Properties predicted by machine learning for known or invented materials.

ML-r²SCAN shifted to the HSE06 gap run on Ca2ZnSi3GeO11 in Pc, no. 7 finished: energy at which direct absorption first reaches 1 per micrometre = 6.38 eV
ML-r²SCAN shifted to the HSE06 gap run on magnesium zirconium selenide (Mg2ZrSe4) in Cmcm, no. 63 finished: energy at which direct absorption first reaches 1 per micrometre = 1.32 eV
ML-r²SCAN shifted to the HSE06 gap+SOC run on Na5WSbSe8 in C2, no. 5 finished: energy at which direct absorption first reaches 1 per micrometre = 1.72 eV
ML-r²SCAN shifted to the HSE06 gap run on potassium ruthenium zirconium oxide (KRuZrO5) in C2/c, no. 15 finished: energy at which direct absorption first reaches 1 per micrometre = 2.27 eV
ML-r²SCAN shifted to the HSE06 gap run on NaAlH3BP2O10 in C2/c, no. 15 finished: energy at which direct absorption first reaches 1 per micrometre = 8.79 eV
ML-r²SCAN shifted to the HSE06 gap run on potassium sodium titanium sulfide (KNaTiS3) in C2/c, no. 15 finished: energy at which direct absorption first reaches 1 per micrometre = 2.41 eV
ML-r²SCAN+rVV10 shifted to the HSE06 gap run on Fr2NbI2Br4 in I4/mmm, no. 139 finished: energy at which direct absorption first reaches 1 per micrometre = 1.62 eV
ML-r²SCAN+rVV10 shifted to the HSE06 gap run on B16H10Ir2OS in P-1, no. 2 finished: energy at which direct absorption first reaches 1 per micrometre = 2.43 eV
ML-r²SCAN+rVV10 shifted to the HSE06 gap run on sodium lithium hafnium chloride (NaLiHfCl6) in P-31c, no. 163 finished: energy at which direct absorption first reaches 1 per micrometre = 5.65 eV
ML-r²SCAN+rVV10 shifted to the HSE06 gap run on TlAl3As4 in P-43m finished: energy at which direct absorption first reaches 1 per micrometre = 1.70 eV
ML-r²SCAN shifted to the HSE06 gap run on RbH2VO4 in I-42d, no. 122 finished: energy at which direct absorption first reaches 1 per micrometre = 5.37 eV
ML-r²SCAN shifted to the HSE06 gap run on Mg2(OH)3Cl in Pnma, no. 62 finished: energy at which direct absorption first reaches 1 per micrometre = 6.63 eV
ML-r²SCAN shifted to the HSE06 gap run on cadmium samarium oxide (CdSm2O4) in Pnma, no. 62 finished: energy at which direct absorption first reaches 1 per micrometre = 4.07 eV
ML-r²SCAN shifted to the HSE06 gap+SOC run on yttrium gallium iron oxide (Y3Ga2FeO9) in Pnma, no. 62 finished: energy at which direct absorption first reaches 1 per micrometre = 3.62 eV
ML-r²SCAN shifted to the HSE06 gap run on SbAsH6O2 in Cm finished: energy at which direct absorption first reaches 1 per micrometre = 4.88 eV
ML-r²SCAN+rVV10 shifted to the HSE06 gap run on K2Np2SnSe6 in C2/m finished: energy at which direct absorption first reaches 1 per micrometre = 1.61 eV
ML-r²SCAN shifted to the HSE06 gap run on La4Gd2TeO11 in P1, no. 1 finished: energy at which direct absorption first reaches 1 per micrometre = 3.69 eV
ML-r²SCAN shifted to the HSE06 gap run on calcium palladium vanadium oxide (CaPdVO5) in P-1, no. 2 finished: energy at which direct absorption first reaches 1 per micrometre = 1.67 eV
ML-r²SCAN shifted to the HSE06 gap run on YTiO3F in C2/m, no. 12 finished: energy at which direct absorption first reaches 1 per micrometre = 5.39 eV
ML-r²SCAN+rVV10 shifted to the HSE06 gap run on cesium copper telluride (CsCuTe) in Cmcm, no. 63 finished: energy at which direct absorption first reaches 1 per micrometre = 2.48 eV
ML-r²SCAN shifted to the HSE06 gap run on calcium lutetium ruthenium oxide (Ca2LuRuO6) in P21/c, no. 14 finished: energy at which direct absorption first reaches 1 per micrometre = 2.73 eV
ML-r²SCAN+rVV10 shifted to the HSE06 gap run on iridium molybdenum telluride (Ir2MoTe4) in I-42m, no. 121 finished: energy at which direct absorption first reaches 1 per micrometre = 1.12 eV
ML-r²SCAN+rVV10 shifted to the HSE06 gap run on CoLu7Cl12 in R-3 finished: energy at which direct absorption first reaches 1 per micrometre = 0.76 eV
ML-r²SCAN+rVV10 shifted to the HSE06 gap run on K3NbTeS3 in Pm finished: energy at which direct absorption first reaches 1 per micrometre = 2.75 eV
ML-r²SCAN shifted to the HSE06 gap run on Na2Hg(HF2)F4 in Pnnm, no. 58 finished: energy at which direct absorption first reaches 1 per micrometre = 2.95 eV
ML-r²SCAN shifted to the HSE06 gap run on Cs2RbLiV2O7 in C2/m, no. 12 finished: energy at which direct absorption first reaches 1 per micrometre = 5.25 eV
ML-r²SCAN shifted to the HSE06 gap run on Ta2NbPO10 in Pna21, no. 33 finished: energy at which direct absorption first reaches 1 per micrometre = 4.63 eV
ML-r²SCAN+rVV10 shifted to the HSE06 gap run on C14H22Cd2N6O12 in P-1 finished: energy at which direct absorption first reaches 1 per micrometre = 5.07 eV
ML-r²SCAN+rVV10 shifted to the HSE06 gap run on Cs2S2O5 in P21/c, no. 14 finished: energy at which direct absorption first reaches 1 per micrometre = 5.18 eV
ML-r²SCAN shifted to the HSE06 gap run on CsSb2F11 in P21/c, no. 14 finished: energy at which direct absorption first reaches 1 per micrometre = 7.55 eV
ML-r²SCAN+rVV10 shifted to the HSE06 gap run on Hg2C2S3I4 in P21/c finished: energy at which direct absorption first reaches 1 per micrometre = 2.66 eV
ML-r²SCAN shifted to the HSE06 gap run on barium praseodymium scandium oxide (BaPr2Sc2O7) in P42/mnm, no. 136 finished: energy at which direct absorption first reaches 1 per micrometre = 5.69 eV